Estimates from a network trained on simulations (not calculations):

We ran ML-r2SCAN+rVV10 on KRb3In2Ag2As4 [Ibam] and found that its G is 13.9 GPa.
We ran ML-r2SCAN meta-GGA on Ca2O7Ta2 [Ima2] and found that its bulk elastic modulus is 150 GPa.